Within ML-r²SCAN shifted to the HSE06 gap, Co2BaO4 in Pmmn is found to have a linear absorption coefficient (direct transitions, 589 nm) of 0.0 per μm.
Within ML-r²SCAN+rVV10 shifted to the HSE06 gap, U3NaCs3Se8 in R-3m is found to have a linear absorption coefficient (direct transitions, 589 nm) of 0.1 per μm.
Within ML-r²SCAN shifted to the HSE06 gap, ZnMgCaSrCl8 in I222 is found to have a linear absorption coefficient (direct transitions, 589 nm) of 0.0 per μm.
Within ML-r²SCAN+U shifted to the HSE06 gap, Cr5NbMnSO13 in F-43m is found to have a linear absorption coefficient (direct transitions, 589 nm) of 0.3 per μm.
FeHfSb2As2O9 in P-1 was studied in ML-r²SCAN+U shifted to the HSE06 gap, where its linear absorption coefficient (direct transitions, 589 nm) equals 0.0 per μm.
Within ML-r²SCAN shifted to the HSE06 gap, BaB2O4 in P21/c is found to have a linear absorption coefficient (direct transitions, 589 nm) of 0.0 per μm.
Within ML-r²SCAN+rVV10 shifted to the HSE06 gap, Rb2SBr4Cl2 in I4/mmm is found to have a linear absorption coefficient (direct transitions, 589 nm) of 0.0 per μm.
Within ML-r²SCAN+rVV10 shifted to the HSE06 gap, BaScAlTe4 in P21/m is found to have a linear absorption coefficient (direct transitions, 589 nm) of 3.1 per μm.
C12H18N4O in P-1 was studied in ML-r²SCAN+rVV10 shifted to the HSE06 gap, where its linear absorption coefficient (direct transitions, 589 nm) equals 0.0 per μm.
Within ML-r²SCAN shifted to the HSE06 gap, Cs3As5O9 in P31m is found to have a linear absorption coefficient (direct transitions, 589 nm) of 0.0 per μm.
Within ML-r²SCAN+rVV10 shifted to the HSE06 gap, YAgRbCl5 in C2/c is found to have a linear absorption coefficient (direct transitions, 589 nm) of 0.0 per μm.
Mn2FeGeCl4F7 in Pmn21 was studied in ML-r²SCAN+U shifted to the HSE06 gap, where its linear absorption coefficient (direct transitions, 589 nm) equals 0.0 per μm.
Within ML-r²SCAN shifted to the HSE06 gap with spin–orbit coupling, Sr4BaO5 in P1 is found to have a linear absorption coefficient (direct transitions, 589 nm) of 0.0 per μm.
Within ML-r²SCAN shifted to the HSE06 gap, calcium cyanamide (CaCN2) in I-4m2 is found to have a linear absorption coefficient (direct transitions, 589 nm) of 0.0 per μm.
Within ML-r²SCAN+U+rVV10 shifted to the HSE06 gap, Fe2NaKBr8 in P-3 is found to have a linear absorption coefficient (direct transitions, 589 nm) of 0.0 per μm.
Ag3TeS3I in R3m was studied in ML-r²SCAN+rVV10 shifted to the HSE06 gap, where its linear absorption coefficient (direct transitions, 589 nm) equals 0.2 per μm.